These calculated values have been blurred a little, so none is exact.

This section concerns the cubic lead selenide (100)/tetragonal germanium dioxide (100) interface, whose conduction band offset ΔE_c (positive if lower in the substrate) in approximate r2SCAN+rVV10 with HSE06 band edges is about 0.6 eV.
With exchange and correlation described by approximate r2SCAN, the energy of an interstitial in Si0.75Ge0.25 away from the interface, relative to the main interface site for O_i at the Si/Si0.75Ge0.25(001) heterointerface (at a coverage of 1.66 × 10¹⁴ atoms cm⁻²) (remark: the alloy is an ordered stand-in; a nearly equal site gives another shift) is -0.06 eV.
For a system consisting of the crystalline hafnium carbide–a-HfSiO4 interface, with 7 O/nm² at the interface (remark: a learned potential made the glass), the approximate r2SCAN unrelaxed W_sep is 1.48 J m⁻².
In approximate r2SCAN+rVV10 with HSE06 band edges, the Φ_Bp associated with P6/mmm VB2(10-11) on R-3m Bi2Te2Se(0001) (remark: this method failed a lab check: a barrier's change between two metals on one substrate) is about 1.45 eV.
Next is diffusion of the Si(Ga)-V(Ga) complex in GaP (doubly negative), where approximate r2SCAN puts the peak energy of the highest guest-atom jump at 2.37 eV.
The table lists the approximate HSE06 (−/2−) CTL above the VBM for a substitutional carbon impurity at the silicon site adjacent to a substitutional sulfur impurity at the oxygen site in alpha-quartz SiO2 (remark: C_Si–S_O(-2) can rearrange into a lower defect; some electrons of C_Si–S_O(-2) may be the host's own; C_Si–S_O can rearrange into a lower defect; the host may rearrange around C_Si–S_O(-2)) as 8.01 eV.
Using approximate HSE06, we find that the E_b (neutral defects, energy cost of separating the pair) for Sr on La's site next to a vacancy of O in hexagonal La2O3 (P-3m1) is about 3.9 eV.
